Surrogate-model predictions

Formula, Theory, Work per unit area to separate the interface into two free surfaces [J/m^2]
P6/mmm YbSi2(11-20) on P63/mmc NiAs(10-11), estimated r2SCAN+rVV10, 2.21